Estimates for ideal, clean interfaces

## titanium diboride (10-12) (P6/mmm)/niobium diarsenide (20-1) (C2/m) interface
ML-estimated r2SCAN+rVV10 results
work of separation per unit area: 3.07 J/m²

## tantalum monoboride (010) (Cmcm)/SnSb2Te4(0001) (R-3m) interface
ML-estimated r2SCAN+rVV10 results
remark: this method failed a lab check: work of separation
work of separation per unit area: 2.88 J/m²

## Fm-3m Ir(100) on Pm-3m YPd3(110)
ML-estimated r2SCAN+rVV10 results
work of separation per unit area: 3.87 J/m²

## calcium(110) (Fm-3m)/platinum(111) (Fm-3m) interface
ML-estimated r2SCAN+rVV10 results
work of separation per unit area: 3.61 J/m²

## lanthanum(110) (Fm-3m)/lithium antimonide (110) (Fm-3m) interface
ML-estimated r2SCAN+rVV10 results
remark: this method failed a lab check: work of separation
work of separation per unit area: 1.11 J/m²

## lanthanum tristannide (111) (Pm-3m)/Co2FeAl(111) (Fm-3m) interface
ML-estimated r2SCAN+rVV10 results
work of separation per unit area: 2.95 J/m²

## antimony triiodide (0001) (R-3)/thallium iodide (001) (Cmcm) interface
ML-estimated r2SCAN+rVV10 results
work of separation per unit area: 0.21 J/m²

## zinc tungstate (111) (P2/c)/lead telluride (110) (Fm-3m) interface
ML-estimated r2SCAN+rVV10 results
work of separation per unit area: 0.48 J/m²